Surrogate-model predictions

Formula  Method  Remark  Work of separation W_sep [J/m²]
orthorhombic Si2N2O(110) on an orthorhombic SnS(100) substrate  ML-r2SCAN+rVV10  -  0.8
Pnma Cr3C2(101) on Pm-3m VTc(100)  ML-r2SCAN+rVV10  -  5.3
γ′-Cu3Al(021) on a hexagonal Ru(10-10) substrate  ML-r2SCAN+rVV10  -  4.7
C15 NdMg2(111) on a tetragonal FeNi(001) substrate  ML-r2SCAN+rVV10  -  3
fcc Al(100) on a C15 NdMg2(100) substrate  ML-r2SCAN+rVV10  -  2.1
CsCl-type HoHg(111) on a cubic GaSb(110) substrate  ML-r2SCAN+rVV10  this method failed a lab check: work of separation  1.9
bcc W(110) on a tetragonal K2PdCl4(100) substrate  ML-r2SCAN+rVV10  this method failed a lab check: work of separation  0.2
bcc Mo(111) on a hexagonal MoN(11-20) substrate  ML-r2SCAN+rVV10  -  4.3
Cu3Au-type PaIr3(111) on a hexagonal WSe2(0001) substrate  ML-r2SCAN+rVV10  this method failed a lab check: work of separation  1.2
AgMg(110)/MoN(10−11) (δ-MoN structure) stack  ML-r2SCAN+rVV10  this method has passed no lab check, and failed one on pairs that react  2.4
Fm-3m Al(100) on I-42d ZnCN2(100)  ML-r2SCAN+rVV10  this method failed a lab check: work of separation  0.5
C15 MgCu2(100) on a tetragonal ZnP2(001) substrate  ML-r2SCAN+rVV10  this method failed a lab check: work of separation  1.8
cubic ScPt(110) on a hexagonal TaSi2(10-10) substrate  ML-r2SCAN+rVV10  -  3.2
rhombohedral MoB2(10-11) on a tetragonal NaMgAs(101) substrate  ML-r2SCAN+rVV10  this method failed a lab check: work of separation  1.5
tetragonal TiAlN2(001) [rock salt (100)] on a cubic Ca(111) substrate  ML-r2SCAN+rVV10  -  0.9
Ga(010)/Mo5Si3(101) (W5Si3 structure) stack  ML-r2SCAN+rVV10  this method has passed no lab check, and failed one on pairs that react  3
hexagonal ZnS(0001)B on a rhombohedral Sr2NBr(0001) substrate  ML-r2SCAN+rVV10  -  0.3
L12 NbIr3(110) on a cubic Co2MnSi(110) substrate  ML-r2SCAN+rVV10  -  5.2
hexagonal WC(10-10) on a hexagonal TaB2(10-11) substrate  ML-r2SCAN+rVV10  -  3.6
rhombohedral Ti8C5(01-12) on a cubic ScSe(100) substrate  ML-r2SCAN+rVV10  -  1.4
cubic Rb2PbCl6(110) on a cubic HfO2(110) substrate  ML-r2SCAN+rVV10  -  0.4
cubic FeSi(110) on a tetragonal Cu2CdSiTe4(103) substrate  ML-r2SCAN+rVV10  -  1.4
hexagonal VP(10-10) on a stannite Cu2CdGeTe4(103) substrate  ML-r2SCAN+rVV10  this method failed a lab check: work of separation  1
fcc Al(111) on a C49 ZrSi2(021) substrate  ML-r2SCAN+rVV10  -  2
Fm-3m CaSe(100) on P4/nmm BaZrN2(001)  ML-r2SCAN+rVV10  -  1
TaN(10-10) (P-6m2) on an orthorhombic CaNb2O4(010) substrate  ML-r2SCAN+rVV10  this method failed a lab check: work of separation  1.5
cubic CoSi2(110) on a monoclinic Ta6S(100) substrate  ML-r2SCAN+rVV10  -  3.9
P63/mmc Ta2AlC(0001) on P312 SrGeTeO6(11-20)  ML-r2SCAN+rVV10  this method failed a lab check: work of separation  4.9
monoclinic XeF3(11-1) on a cubic BaSnO3(100) substrate  ML-r2SCAN+rVV10  -  0.7
cubic LaH2(111) on a 1T-PtTe2(0001) substrate  ML-r2SCAN+rVV10  -  1.8
hexagonal Zr5Ge3(0001) on a cubic YSe(100) substrate  ML-r2SCAN+rVV10  -  1.7
cubic Mg2Sn(111) on a monoclinic NdSe2(10-2) substrate  ML-r2SCAN+rVV10  -  0.9